formula & symmetry & system & functional & remark & result \\
\hline
La$_{4}$MgAgZn$_{2}$ & R$\bar{3}$m & - & ML-DFT-r2SCAN & - & electron-phonon resistivity at 300 K 103 uOhm cm \\
trigonal MgO$_{2}$H$_{2}$(0001) on top of cubic SiGe(110) & - & - & ML-r2SCAN+rVV10 with HSE06 band edges & - & valence band offset of MgO$_{2}$H$_{2}$ with respect to SiGe -0.96 eV \\
HfZr$_{6}$In(0001) slab & P$\bar{6}$m2 & - & ML-RPBE & - & energy of hydrogen adsorption with the revised Perdew–Burke–Ernzerhof (RPBE) functional -1.09 eV \\
ordered HfSe$_{0.5}$S$_{1.5}$ & Pmn2$_{1}$ & - & ML-r2SCAN+rVV10 & - & predicted VBM–CBM gap 1.20 eV \\
Au(001) on Si-ended W5Si3(110) (W5Si3 structure) & - & - & ML-r2SCAN+rVV10 & this method failed a lab check & interface separation energy 2.50 J/m^2 \\
CoPt & P4/nmm & (100) surface & ML-DFT-r2SCAN & - & E$_{surf}$ 2.08 J/m^2 \\
crystalline Zr3Nb on amorphous SiO2 & - & - & ML-DFT-r2SCAN & a learned potential made the glass; this method failed a lab check & effective work function 3.65 eV \\
Ni & Im-3m & dilute Ba solute & ML-DFT-r2SCAN & - & solution energy relative to the elemental solute 5.11 eV \\